## IrMgY₂NaH₁₂ (space group R3m)
ML-DFT (r2SCAN) results
electronic polarisability: 21 Å³ per formula unit

## Sn₃Sc₂Cs₆S₃O₂₁ (space group Cc)
ML-hybrid DFT (HSE06) results
electronic polarisability: 50 Å³ per formula unit

## Ag₂SiS₃ (space group Cmc2₁)
ML-DFT (r2SCAN) results
electronic polarisability: 19 Å³ per formula unit

## MgTi2Si4O12 (space group P1)
ML-r2SCAN and HSE06 results
electronic polarisability: 22 Å³ per formula unit